# Neural-network predictions for materials that may not exist (not simulated directly)

At the ML-GW (G0W0@r2SCAN) level, Th₃Zr₃As₂N₆ (Cm, #8) shows a predicted band gap with SOC of 0.95 eV.
At the ML-r2SCAN+U level, Ba₂NpScSe₃O₃ (C2/m, #12) shows a predicted band gap with SOC of 0.82 eV.
According to ML-HSE06, CsAgPS₃ (P31m, #157) has a predicted band gap with SOC of 2.93 eV.
At the ML-HSE06 level, Ac8Pd9Se12 (I-42d) shows a predicted band gap with SOC of 1.18 eV.
According to ML-HSE06, AlWO₅ (P4/nmm, #129) has a predicted band gap with SOC of 0.71 eV.
At the ML-r2SCAN level, Sr₁₁Ga₃Ag₉Mo₆Au (Pmm2, #25) shows a predicted band gap with SOC of 0.01 eV.
At the ML-HSE06 level, LaBiTe₃ (Pc, #7) shows a predicted band gap with SOC of 0.44 eV.
According to ML-r2SCAN, Hf₂Pt₉Ag (P4/mmm, #123) has a predicted band gap with SOC of 0.00 eV.
According to ML-r2SCAN, Ba₅In₂Sn (I4/mcm, #140) has a predicted band gap with SOC of 0.00 eV.
At the ML-HSE06 level, Cs₂CaP₂O₆ (C2/m, #12) shows a predicted band gap with SOC of 6.33 eV.
At the ML-HSE06 level, Ge7H10I6O4 (C2/c) shows a predicted band gap with SOC of 2.92 eV.
According to ML-r2SCAN+U, LiYFeWO6 (P21) has a predicted band gap with SOC of 1.97 eV.
According to ML-r2SCAN, SmPd₂Ga₃ (P6/mmm, #191) (remark: 4f levels left out) has a predicted band gap with SOC of 0.00 eV.
At the ML-r2SCAN+rVV10 level, Na₂AgPdPbCl₇ (Cm, #8) shows a predicted band gap with SOC of 0.96 eV.
At the ML-HSE06 level, CdTeO₂F₂ (P-1, #2) shows a predicted band gap with SOC of 4.83 eV.
According to ML-r2SCAN, Sc₃IrAl₃Si₂ (P-62m, #189) has a predicted band gap with SOC of 0.00 eV.